Surrogate-model predictions

Crystal  Case  Method  Pairing energy for n-type limit, E<sub>F</sub> = E<sub>c</sub> (> 0 is attractive) [eV]
monoclinic HfO<sub>2</sub>  C<sub>O</sub>–K<sub>i</sub> complex  ML-estimated HSE06  0.49